Estimates, from a fitted model

monoclinic Cs2U2O7 (P21/c) — ML-estimated enthalpy of formation from the elements: -3.0 eV/atom